# Surrogate-model predictions for possibly hypothetical materials

Formula & Space group & Theory & Remark & Maximum zone-center phonon frequency (no LO-TO splitting) [cm⁻¹] \\
\hline
Tl$_2$SiN$_2$ & P$\bar{1}$, no. 2 & ML-r2SCAN+rVV10 & without LO-TO splitting & 1048 \\
Pt5ZnBi & P4/mmm & ML-r²SCAN & without LO-TO splitting & 201 \\
BaCO$_3$ & Pmm2, no. 25 & ML-r²SCAN & without LO-TO splitting & 1487 \\
B$_6$As$_2$W$_4$S$_5$O$_{15}$ & R3, no. 146 & ML-r2SCAN+rVV10 & without LO-TO splitting & 1427 \\
La3Pt & R-3m & ML-r²SCAN & without LO-TO splitting & 109 \\
ZrYbS6 & Pm & ML-r2SCAN+rVV10 & without LO-TO splitting & 531 \\
Nb$_4$Fe$_2$N & Fd$\bar{3}$m, no. 227 & ML-r²SCAN & without LO-TO splitting & 576 \\
ThTi$_3$Cr$_2$Ga$_6$ & C2/m, no. 12 & ML-r²SCAN & without LO-TO splitting & 284 \\
Rb$_2$SrZn$_2$O$_4$ & C2/m, no. 12 & ML-r2SCAN+U & without LO-TO splitting & 597 \\
SrBi$_2$O$_4$ & I4$_1$, no. 80 & ML-r²SCAN & without LO-TO splitting & 590 \\
Pb$_5$(PO$_4$)$_3$Br & C222$_1$, no. 20 & ML-r²SCAN & without LO-TO splitting & 1087 \\
GaBi$_3$IrPt$_6$ & Cmc2$_1$, no. 36 & ML-r²SCAN & without LO-TO splitting & 207 \\
CaSnS$_3$ & R3c, no. 161 & ML-HSE & without LO-TO splitting & 350 \\
ScAlF$_6$ & Fm$\bar{3}$m, no. 225 & ML-r²SCAN & without LO-TO splitting & 687 \\
BaPr$_2$ZnO$_5$ & I4/mcm, no. 140 & ML-r²SCAN & without LO-TO splitting & 637 \\
ScCrF$_5$ & Pnma, no. 62 & ML-r2SCAN+U & without LO-TO splitting & 625 \\
RbPtSi & Pnma, no. 62 & ML-r²SCAN & without LO-TO splitting & 491 \\
TiCl$_3$ & C2/c, no. 15 & ML-r2SCAN+U+rVV10 & without LO-TO splitting & 365 \\
FrK$_2$Mn$_3$Te$_6$ & Imm2, no. 44 & ML-r²SCAN & without LO-TO splitting & 232 \\
CaMg$_{14}$TiO$_{16}$ & P4/mmm, no. 123 & ML-r2SCAN+U & without LO-TO splitting & 664 \\
CaSeO$_4$·2H$_2$O & C2/c, no. 15 & ML-r2SCAN+rVV10 & without LO-TO splitting & 3676 \\
GeS & P2$_1$2$_1$2$_1$, no. 19 & ML-r²SCAN & without LO-TO splitting & 341 \\
CaBiAsO$_6$ & P312, no. 149 & ML-r²SCAN & without LO-TO splitting & 663 \\